Estimates, from a fitted model

# ML-estimated band-gap energy [eV]
CaF1.9Cl0.1 = 10.5
Li2ZnP2O7 (P42/mnm) = 6.9
Sb3I0.1O4Br0.9 = 2.8
ZnGaCuBr6 = 3.5
Bi1.98Cr0.02Te3 = 0.16
KGd0.8Bi0.2O2 = 3.7
Tl4ZnBr6 = 3.4
BaMnSO = 2.3